* triclinic MgBiV(PO4)2F2 (P-1): ML-r2SCAN+U mean electron effective mass 15.3 m_e
* V-doped Pt at 550 K: ML-r²SCAN free energy of segregation to grain boundaries 0.00 eV
* hexagonal Mo3Ir3Pd (P63/m): ML-r2SCAN+rVV10 estimated band gap 0.00 eV
* trigonal ZrAlPd2Zn2 (P-3m1): ML-r²SCAN formation energy -0.59 eV/atom